At the ML-r2SCAN meta-GGA level, Cr2Pd2Pt (C2/m) shows an AU of 0.9.
At the ML-r2SCAN meta-GGA level, Mg2ZrO4 (Pbam) shows an AU of 0.6.
At the ML-r2SCAN meta-GGA level, Fe3Se4S2 (Pm) shows an AU of 0.17.
At the ML-r2SCAN meta-GGA level, Ca7Al (Fm-3m) shows an AU of 2.1.
According to ML-r2SCAN meta-GGA, SrZnSn3 (I4mm) has an AU of 6.
According to ML-r2SCAN meta-GGA, Ca2LaHfZrScN6 (R-3) has an AU of 0.08.
According to ML-r2SCAN meta-GGA, Ti2Ta2Ru (I4/mmm) has an AU of 0.09.
At the ML-r2SCAN meta-GGA level, BaLa2Co4SiGe (Cmcm) shows an AU of 1.5.
According to ML-r2SCAN meta-GGA, InGa2SiSb3Pt4 (Cm) has an AU of 0.9.
According to ML-r2SCAN meta-GGA, Ca2LaAg (Amm2) has an AU of 0.8.
According to ML-r2SCAN meta-GGA, La2Co3RuGe4 (P-4m2) has an AU of 0.4.
At the ML-r2SCAN meta-GGA level, Y2PtPdAl4 (Amm2) shows an AU of 0.6.
According to ML-r2SCAN meta-GGA, Sr2In2Al (C2/m) has an AU of 0.4.
At the ML-r2SCAN meta-GGA level, CsP6 (Pm-3m) shows an AU of 0.6.
At the ML-r2SCAN meta-GGA level, Y2Sc (R-3c) shows an AU of 0.3.
At the ML-r2SCAN meta-GGA level, Rh2As (P63/mmc) shows an AU of 0.4.
At the ML-r2SCAN meta-GGA level, Ta2Be8TeSe9 (C2/m) shows an AU of 1.5.
At the ML-r2SCAN meta-GGA level, Ti4AsRu3 (P4/mmm) shows an AU of 0.21.
At the ML-r2SCAN meta-GGA level, Sc3MnRu4 (R-3m) shows an AU of 0.20.
According to ML-r2SCAN meta-GGA, In2CGa (P63/mmc) has an AU of 2.0.
According to ML-r2SCAN meta-GGA, Sc4ZrZn5 (P4/mmm) has an AU of 1.6.
According to ML-r2SCAN meta-GGA, Y2ZrS5 (Pnma) has an AU of 0.12.
According to ML-r2SCAN meta-GGA, TiFeSc2 (P4/mmm) has an AU of 0.7.
According to ML-r2SCAN meta-GGA, SrCo2S3 (P41212) has an AU of 1.3.